Throughout this document, values are a machine-learned model's estimates of what the named functional would produce, not calculations or measurements. Some random noise has been added.

[estimated DFT (r2SCAN)] The relaxed separation work (lower of the values for leaving the impurity on the film or on the substrate) for a film of sodium(110) on TiO2-ended cubic perovskite-structured strontium titanate (001) with 13.2 magnesium atoms per square nanometre at the interface (remark: not checked against measurements) is 0.8 J/m².
The estimated r2SCAN+rVV10 functional places the relaxed work of separation for the cobalt(0001)/zirconia(101) (tetragonal zirconia type) junction incorporating fluorine impurities at 1.1e15 cm⁻² (remark: this method failed a lab check: a work of adhesion's change between two substrates) at about 1.3 J/m².
The value we adopt for the estimated r2SCAN+rVV10 relaxed separation energy per unit area of tungsten(110) on silica(0001) (quartz type) with an amount of fluorine equivalent to 0.82 ML where the two meet (remark: this method failed a lab check: a work of adhesion's change between two substrates) is 0.46 J/m².
For an interface holding 2.2 atoms/nm² of aluminum between palladium(111) and wolframite-structured zinc tungstate (010) (remark: this method failed a lab check: a work of adhesion's change between two substrates), we find the estimated r2SCAN+rVV10 relaxed work of separation (cost per unit area of detaching the film, with the impurity on the more favourable face) to be about 1.1 J/m².
